Surrogate-model predictions for possibly hypothetical materials (not first-principles results)

Calculations on CuMg2Se6 (P-31m, trigonal) with ML-r2SCAN+rVV10 yield a bulk modulus of 62 GPa. With ML-r2SCAN meta-GGA, we obtain for CaNiGe3 (I4mm) a bulk modulus of 87 GPa. Calculations on Mg9Ni2Ag6Pd (P-3m1, trigonal) with ML-r2SCAN meta-GGA yield a bulk modulus of 79 GPa. With ML-r2SCAN meta-GGA, we obtain for Zr2Ru6C (Fm-3m) a bulk modulus of 263 GPa. Calculations on CsK2PrSb2O6 (P-3, trigonal) with ML-r2SCAN meta-GGA yield a bulk modulus of 35.4 GPa. Calculations on Cd2SnCl6 (P-31c, trigonal) with ML-r2SCAN+rVV10 yield a bulk modulus of 23.8 GPa. Calculations on SrSi7Ni8GePt (Cmcm, orthorhombic) with ML-r2SCAN meta-GGA yield a bulk modulus of 157 GPa. With ML-r2SCAN meta-GGA, we obtain for AuSn4Sb (Cmcm) a bulk modulus of 56 GPa. Calculations on C4H7I2NS2 (Cc, monoclinic) with ML-r2SCAN+rVV10 yield a bulk modulus of 11.0 GPa. Calculations on SnZn2BAs4 (I-42m, tetragonal) with ML-r2SCAN+rVV10 yield a bulk modulus of 75 GPa. Calculations on Hf2Ni3 (I4/mmm) with ML-r2SCAN meta-GGA yield a bulk modulus of 171 GPa. With ML-r2SCAN meta-GGA, we obtain for Ir2NiB3 (Imm2) a bulk modulus of 288 GPa.